Estimated by a model fitted to DFT

{"formula": "film of SrTiO₃(110) on Ag₂SO₄(011)", "xc": "ML-predicted r2SCAN+rVV10", "work of separation [J/m^2]": 1.4}
{"formula": "Fm-3m Co(110) on R-3m PtTe(0001)", "xc": "ML-predicted r2SCAN+rVV10", "work of separation [J/m^2]": 2.1}
{"formula": "film of Pt₂Ge₃(100) on GaS(0001)", "xc": "ML-predicted r2SCAN+rVV10", "remark": "this method failed a lab check: work of separation", "work of separation [J/m^2]": 0.7}
{"formula": "film of Pd₃Sn(100) on Nb₃B₄(001)", "xc": "ML-predicted r2SCAN+rVV10", "work of separation [J/m^2]": 4.2}
{"formula": "film of Nb₃B₂(111) on YRh₂(111)", "xc": "ML-predicted r2SCAN+rVV10", "work of separation [J/m^2]": 3.9}
{"formula": "film of Co₂MnSi(110) on LaCrO₃(001)", "xc": "ML-predicted r2SCAN+rVV10", "remark": "this method failed a lab check: work of separation", "work of separation [J/m^2]": 1.5}
{"formula": "film of NbIr₃(111) on Ti₂O(10-10)", "xc": "ML-predicted r2SCAN+rVV10", "work of separation [J/m^2]": 5.8}
{"formula": "film of Ta(110) on Ti(10-10)", "xc": "ML-predicted r2SCAN+rVV10", "work of separation [J/m^2]": 4.5}
{"formula": "P6/mmm SrPd5(10-10) on Fm-3m ThGe(100)", "xc": "ML-predicted r2SCAN+rVV10", "work of separation [J/m^2]": 3.3}
{"formula": "film of CsICl₂(10-11) on ZnTe(110)", "xc": "ML-predicted r2SCAN+rVV10", "work of separation [J/m^2]": 0.5}
{"formula": "film of InS(101) on GaS(0001)", "xc": "ML-predicted r2SCAN+rVV10", "work of separation [J/m^2]": 0.3}
{"formula": "Im-3m V(110) on Pm-3n Nb3Te(100)", "xc": "ML-predicted r2SCAN+rVV10", "work of separation [J/m^2]": 4.1}